These calculated values have been blurred a little, so none is exact.

For P63/mmc AuSn(10-10) on R-3c AlF3(11-20) (remark: this method failed a lab check: a barrier's change between two metals on one substrate), the approximate r2SCAN+rVV10 with HSE06 band edges hole barrier is about 9.28 eV.
Approximate r2SCAN with HSE06 band edges hole barrier for the ZrNi3–diamond (100) interface (remark: this method failed its lab check): 0.67 eV.
Within approximate r2SCAN with hybrid band edges, the hole barrier for a-HfO1.71N0.19 deposited on ML WS2 (remark: a learned potential made the glass; this method failed its lab check) comes to about 1.2 eV.
This section concerns PdSn3 on AlP(001) (remark: this method failed its lab check), whose hole barrier in approximate r2SCAN with HSE06 band edges is about 1.90 eV.
Using approximate r2SCAN with HSE06 band edges, we find that the hole barrier for the ScSi–ZnO (000-1) interface (remark: this method failed its lab check) is about 2.61 eV.
